Surrogate-model predictions

Q: What does ML-estimated HSE06 give for carbon in place of one oxygen atom paired with substitutional cadmium on the gallium sublattice in beta-Ga2O3 [C2/m] (remark: shallow levels aren't counted)?
A: The +1/0 thermodynamic level below the CBM is 1.3 eV.

Q: What does ML-estimated HSE06 give for the As_C-O_i complex in 4H-SiC (remark: shallow levels aren't counted)?
A: The ε(+1/-1) above the valence band maximum is 1.96 eV.

Q: What does estimated r2SCAN give for vacancy-mediated W diffusion in CdTe [F-43m] (zinc-blende, on Cd's site, paired with a vacancy of Cd, charge -1)?
A: The migration barrier is 1.66 eV.

Q: What does surrogate HSE06 give for antimony on the calcium site beside carbon in place of one calcium atom in fluorite CaF2 (remark: shallow levels aren't counted)?
A: The thermodynamic +4/+3 level above the valence band is 0.1 eV.